* Pbam Bi2Al4O9(001) on I4/mmm Ba2SnO4(001): ML-r2SCAN+rVV10 with HSE06 band edges ΔE_v (Bi2Al4O9 relative to Ba2SnO4) 0.00 eV
* tetragonal GeO2 (110)/K2HgO2 (001) interface: ML-r2SCAN+rVV10 with HSE06 band edges ΔE_v (GeO2 relative to K2HgO2) -3.12 eV
* Pm-3m SrTiO3(100) on F-43m GaN(100): ML-r2SCAN+rVV10 with HSE06 band edges ΔE_v (SrTiO3 relative to GaN) -0.63 eV
* K3As (0001)/Sr3SiO5 (101) interface: ML-r2SCAN+rVV10 with HSE06 band edges ΔE_v (K3As relative to Sr3SiO5) 2.65 eV
* Cu3NbSe4 (110)/MoO3 (100) interface, lattice match 2: ML-r2SCAN+rVV10 with HSE06 band edges ΔE_v (Cu3NbSe4 relative to MoO3) 2.61 eV
* K3OI (100)/TiS3 (001) interface: ML-r2SCAN+rVV10 with HSE06 band edges ΔE_v (K3OI relative to TiS3) 0.15 eV
* MgMoN2 (10-12)/MnF2 (110) interface: ML-r2SCAN+rVV10 with HSE06 band edges ΔE_v (MgMoN2 relative to MnF2) 2.43 eV
* BeF2 (10-10)/KTaO3 (110) interface, lattice match 3: ML-r2SCAN+rVV10 with HSE06 band edges ΔE_v (BeF2 relative to KTaO3) -3.49 eV
* trigonal Si3N4 (10-10)/Cu3VS4 (100) interface: ML-r2SCAN+rVV10 with HSE06 band edges ΔE_v (Si3N4 relative to Cu3VS4) -0.36 eV
* AlGaN2 (010) [wurtzite (10-10)]/SnO2 (101) interface: ML-r2SCAN+rVV10 with HSE06 band edges ΔE_v (AlGaN2 relative to SnO2) 1.04 eV
* KCl (100)/CaCuAs (10-10) [P63/mmc] interface: ML-r2SCAN+rVV10 with HSE06 band edges ΔE_v (KCl relative to CaCuAs) -5.57 eV
* Cmcm Sr2Ta2O7(010) on F-43m ZnS(110): ML-r2SCAN+rVV10 with HSE06 band edges ΔE_v (Sr2Ta2O7 relative to ZnS) -2.28 eV
* Pnma LaLuO3(100) on F-43m InP(100), fit 2: ML-r2SCAN+rVV10 with HSE06 band edges ΔE_v (LaLuO3 relative to InP) -2.39 eV
* NaMgAs (101)/KLuS2 (10-11) interface: ML-r2SCAN+rVV10 with HSE06 band edges ΔE_v (NaMgAs relative to KLuS2) 1.98 eV
* Fe2O3 (01-12)/orthorhombic WO3 (100) interface: ML-r2SCAN+rVV10 with HSE06 band edges ΔE_v (Fe2O3 relative to WO3) 1.77 eV
* MgIn2S4 (100)/Ba2ZnN2 (101) interface: ML-r2SCAN+rVV10 with HSE06 band edges ΔE_v (MgIn2S4 relative to Ba2ZnN2) -2.04 eV